crystal  functional  result
Al0.375Ga0.625As0.625P0.375/GaAs grown on ZnSe(110)  ML-HSE06 + SOC  estimated energy gap of Al0.375Ga0.625As0.625P0.375 1.94 eV
GaAs0.4375Sb0.5625/In0.6875Ga0.3125As0.5P0.5 on In0.75Al0.25As(001)  ML-HSE06 + SOC  estimated energy gap of GaAs0.4375Sb0.5625 0.536 eV